Surrogate-model predictions

Task: estimate the ML-estimated HSE06 hybrid DFT result for a pair made of Ag substituting for Zr and Ge substituting for Zr in m-zirconia.
Answer: pair binding energy (neutral pair from neutral constituents, > 0 is attractive) 0.67 eV

Task: estimate the surrogate HSE06 hybrid DFT result for a pair made of Be substituting for Ga and a N interstitial in zinc-blende gallium phosphide (F-43m, no. 216) (remark: shallow levels aren't counted).
Answer: (1-/2-) thermodynamic transition level above the valence band edge 1.67 eV

Task: estimate the ML-predicted HSE06 hybrid DFT result for Ba on Ti's site next to interstitial Co in tetragonal SrTiO3 (I4/mcm).
Answer: pair binding energy (Ba<sub>Ti</sub><sup>1-</sup> + Co<sub>i</sub><sup>2+</sup> ⇌ (Ba<sub>Ti</sub>-Co<sub>i</sub>)<sup>1+</sup>, > 0 is attractive) 0.29 eV

Q: What does ML-predicted HSE06 hybrid DFT give for a pair made of a Be interstitial and a F interstitial in wurtzite gallium nitride?
A: The pair binding energy (Be<sub>i</sub><sup>2+</sup> + F<sub>i</sub><sup>1-</sup> ⇌ (Be<sub>i</sub>-F<sub>i</sub>)<sup>1+</sup>, > 0 is attractive) is 1.62 eV.

Task: estimate the estimated HSE06 hybrid DFT result for O on C's site next to Sb on C's site in C (Fd-3m).
Answer: pair binding energy (O<sub>C</sub><sup>1-</sup> + Sb<sub>C</sub><sup>1+</sup> ⇌ (O<sub>C</sub>-Sb<sub>C</sub>)<sup>0</sup>, > 0 is attractive) 4.61 eV

Q: What does ML-estimated r2SCAN meta-GGA give for Se hopping between interstitial positions in anatase titanium dioxide (I4<sub>1</sub>/amd, no. 141) (neutral charge state)?
A: The migration barrier is 1.13 eV.

Q: What does surrogate HSE06 hybrid DFT give for a pair made of Ti substituting for Al and a Li interstitial in theta-alumina (remark: shallow levels aren't counted)?
A: The (2+/1+) thermodynamic transition level above the valence band edge is 3.02 eV.

Task: estimate the ML-estimated HSE06 hybrid DFT result for H hopping between interstitial positions in α-quartz germanium dioxide (P3<sub>1</sub>21, no. 152) (1- charge state).
Answer: migration barrier 0.77 eV

Task: estimate the ML-estimated r2SCAN meta-GGA result for Ca hopping between interstitial positions in 3C-silicon carbide (F-43m, no. 216) (2+ charge state).
Answer: migration barrier 2.03 eV

Task: estimate the estimated HSE06 hybrid DFT result for a pair made of Sn substituting for La and a native O interstitial in hexagonal lanthanum oxide (P-3m1, no. 164).
Answer: pair binding energy (neutral pair from neutral constituents, > 0 is attractive) 1.8 eV

Q: What does ML-predicted r2SCAN meta-GGA give for Y hopping between interstitial positions in cuprite cuprous oxide (Pn-3m, no. 224) (3+ charge state)?
A: The migration barrier is 0.66 eV.

Task: estimate the ML-predicted r2SCAN meta-GGA result for As hopping between interstitial positions in monoclinic hafnium oxide (P2<sub>1</sub>/c, no. 14) (5+ charge state).
Answer: migration barrier 2.81 eV

Task: estimate the ML-HSE06 hybrid DFT result for a pair made of a Be interstitial and a native O interstitial in rock-salt magnesium oxide.
Answer: pair binding energy (neutral pair from neutral constituents, > 0 is attractive) 4.58 eV

Q: What does ML-estimated HSE06 hybrid DFT give for a pair made of Ge substituting for Ga and P substituting for O in IGZO (P2/m, no. 10) (ordered alloy) (remark: shallow levels aren't counted)?
A: The (6+/4+) thermodynamic transition level below the conduction band edge is 2.1 eV.

Q: What does ML-predicted HSE06 hybrid DFT give for a pair made of K substituting for Ca and Se substituting for F in calcium fluoride (Fm-3m, no. 225)?
A: The pair binding energy (E<sub>F</sub> at the CBM, > 0 is attractive) is -0.14 eV.

Q: What does estimated HSE06 hybrid DFT give for P on Ge's site next to interstitial Li in zinc-blende SiGe (F-43m) (an ordered alloy)?
A: The pair binding energy (neutral pair from neutral constituents, > 0 is attractive) is 0.18 eV.

Task: estimate the ML-predicted HSE06 hybrid DFT result for As on Zr's site next to Be on Si's site in ZrSiO4 (I41/amd) (remark: shallow levels aren't counted).
Answer: (1-/3-) thermodynamic transition level above the valence band edge 4.39 eV

Task: estimate the ML-predicted HSE06 hybrid DFT result for Mo on Al's site next to interstitial N in wurtzite AlN (P63mc).
Answer: pair binding energy (Mo<sub>Al</sub><sup>0</sup> + N<sub>i</sub><sup>3-</sup> ⇌ (Mo<sub>Al</sub>-N<sub>i</sub>)<sup>3-</sup>, > 0 is attractive) 1.78 eV

Task: estimate the ML-HSE06 hybrid DFT result for a pair made of Fe substituting for Ga and a native As interstitial in zinc-blende gallium arsenide (F-43m, no. 216).
Answer: pair binding energy (Fe<sub>Ga</sub><sup>1-</sup> + As<sub>i</sub><sup>0</sup> ⇌ (Fe<sub>Ga</sub>-As<sub>i</sub>)<sup>1-</sup>, > 0 is attractive) 0.74 eV

Q: What does ML-predicted HSE06 hybrid DFT give for a pair made of a substitutional In atom and a vanadium interstitial in c-silicon?
A: The pair binding energy (E<sub>F</sub> at the CBM, > 0 is attractive) is 0.53 eV.

Q: What does surrogate r2SCAN meta-GGA give for S hopping between interstitial positions in garnet YAG (Ia-3d, no. 230) (2+ charge state)?
A: The migration barrier is 1.24 eV.

Q: What does estimated HSE06 hybrid DFT give for a pair made of N substituting for O and Sr substituting for Sc in C-type scandium oxide (remark: shallow levels aren't counted)?
A: The (4+/3+) thermodynamic transition level above the valence band edge is 0.28 eV.

Q: What does ML-predicted HSE06 hybrid DFT give for a pair made of Mg substituting for Zr and a Be interstitial in ordered Hf<sub>0.5</sub>Zr<sub>0.5</sub>O<sub>2</sub> (Pc, no. 7) (ordered alloy) (remark: shallow levels aren't counted)?
A: The (2+/0) thermodynamic transition level above the valence band edge is 0.72 eV.

Task: estimate the estimated r2SCAN meta-GGA result for diffusion of Ag-site Cr via Ag vacancies in fcc silver (Fm-3m, no. 225).
Answer: migration barrier 0.63 eV